Machine-learning estimates, not calculations

- NbGa3 (101)/BaNiO3 (10-10) interface: surrogate r²SCAN+rVV10 (remark: this method failed a lab check: work of separation) interface separation energy 1.37 J/m^2
- LaAlO3 (10−14) (rhombohedral perovskite type)–Pb (001) interface: surrogate r²SCAN+rVV10 (remark: this method failed a lab check: a work of adhesion's change between two substrates) work of interfacial separation per unit area 0.49 J/m^2
- BaNb7O9 (001)/Cu2ZnSnSe4 (100) interface: surrogate r²SCAN+rVV10 (remark: this method failed a lab check: work of separation) interface separation energy 1.13 J/m^2
- Ca2ZnN2 (001)/SrMoO4 (001) interface: surrogate r²SCAN+rVV10 interface separation energy 0.61 J/m^2
- MoSi2 (110)/CaAg (010) interface: surrogate r²SCAN+rVV10 interface separation energy 2.03 J/m^2
- P4mm BaTiO3(100) on P4/nmm LaCuOS(102): surrogate r²SCAN+rVV10 interface separation energy 1.51 J/m^2
- Ca4Al6O13 (100)/Mg3NF3 (100) interface: surrogate r²SCAN+rVV10 interface separation energy 1.38 J/m^2
- SrIn2P2 (0001)/GeSb2Te4 (0001) interface: surrogate r²SCAN+rVV10 interface separation energy 1.06 J/m^2
- TmAu (110)/TiN (100) interface: surrogate r²SCAN+rVV10 interface separation energy 1.78 J/m^2
- ThIr5 (0001)/BaHCl (001) interface: surrogate r²SCAN+rVV10 (remark: this method failed a lab check: work of separation) interface separation energy 0.83 J/m^2
- Cr2AlC (10-10)/Pt2Si (112) interface: surrogate r²SCAN+rVV10 interface separation energy 2.19 J/m^2
- Ti (0001)/InGaP2 (100) [zincblende (110)] interface: surrogate r²SCAN+rVV10 (remark: this method failed a lab check: work of separation) interface separation energy 2.96 J/m^2
- Ni2B (211)/Mg2PN3 (100) interface: surrogate r²SCAN+rVV10 (remark: this method failed a lab check: work of separation) interface separation energy 1.72 J/m^2
- SrF2 (110)/YSF (10-10) interface: surrogate r²SCAN+rVV10 interface separation energy 0.49 J/m^2
- NbAs (101)/Co2AlSi2 (0001) interface: surrogate r²SCAN+rVV10 interface separation energy 2.28 J/m^2
- ThOS (001)/CaMgC2O6 (21-34) interface: surrogate r²SCAN+rVV10 interface separation energy 0.66 J/m^2
- Fm-3m ThGe(100) on P-4m2 AlGaAs2(100) [zincblende (110)]: surrogate r²SCAN+rVV10 (remark: this method failed a lab check: work of separation) interface separation energy 1.17 J/m^2
- I4/mcm CuAl2(211) on Pnnm Bi2O2S(021): surrogate r²SCAN+rVV10 (remark: this method failed a lab check: work of separation) interface separation energy 1.21 J/m^2
- V3Sn (111)/CaMg2N2 (0001) interface: surrogate r²SCAN+rVV10 (remark: this method failed a lab check: work of separation) interface separation energy 2.53 J/m^2
- HfO2 (110) (polar orthorhombic hafnia structure)–Au (111) interface: surrogate r²SCAN+rVV10 (remark: this method failed a lab check: a work of adhesion's change between two substrates) work of interfacial separation per unit area 1.03 J/m^2
- Mg(0001) on Mo-ended SrMoO3(001) (cubic perovskite structure): surrogate r²SCAN+rVV10 (remark: this method has passed no lab check, and failed one on pairs that react) work of interfacial separation per unit area 1.52 J/m^2
- TbAs (100)/IrGe (011) interface: surrogate r²SCAN+rVV10 interface separation energy 1.63 J/m^2
- LiCl (110) (rock salt type)–CuAu (101) interface: surrogate r²SCAN+rVV10 (remark: this method failed a lab check: a work of adhesion's change between two substrates) work of interfacial separation per unit area 0.49 J/m^2
- LaMg (110)/InS (100) interface: surrogate r²SCAN+rVV10 (remark: this method failed a lab check: work of separation) interface separation energy 2.39 J/m^2
- CrB4 (101)/MgSc2S4 (100) interface: surrogate r²SCAN+rVV10 (remark: this method failed a lab check: work of separation) interface separation energy 1.3 J/m^2
- NbPd3 (101)/CaI2 (0001) interface: surrogate r²SCAN+rVV10 (remark: this method failed a lab check: work of separation) interface separation energy 0.59 J/m^2
- Ca4P2O (001)/Rb2PtCl6 (100) interface: surrogate r²SCAN+rVV10 interface separation energy 0.3 J/m^2
- MoC (10-11)/CdTe (110) interface: surrogate r²SCAN+rVV10 (remark: this method failed a lab check: work of separation) interface separation energy 1.43 J/m^2
- TiB (001)/NbO (100) interface: surrogate r²SCAN+rVV10 interface separation energy 5.89 J/m^2
- Cmcm NiB(111) on P6/mmm YCu5(10-10): surrogate r²SCAN+rVV10 interface separation energy 3.12 J/m^2
- TaP (101)/Hf (0001) interface: surrogate r²SCAN+rVV10 interface separation energy 4.2 J/m^2
- Nb3Sn (100)/HfN (100) interface: surrogate r²SCAN+rVV10 interface separation energy 2.88 J/m^2